Approximate values from a learned model for materials that may not exist (not simulated directly).

## Ta3Al2GeSi3 (space group C2), (201) surface
ML-DFT-r2SCAN results
work function: 4.3 eV

## Nb2S (space group P63/mmc), (0001) surface
ML-r2SCAN+rVV10 results
work function: 5.2 eV

## AsAuTa$_{21}$V$_{18}$Zr$_{6}$ (space group P1, #1), (101)-oriented surface
ML-DFT-r2SCAN results
work function: 3.9 eV

## Ga$_{3}$Sc$_{3}$Si (space group Imm2, #44), (100)-oriented surface
ML-DFT-r2SCAN results
work function: 4.0 eV